Surrogate-model predictions

When Pm-3m SmRh(110) on P-3m1 Ba5Nb4O15(0001) is calculated with ML-r2SCAN+rVV10 (remark: this method failed a lab check: work of separation), the work of separation is 1.5 J/m².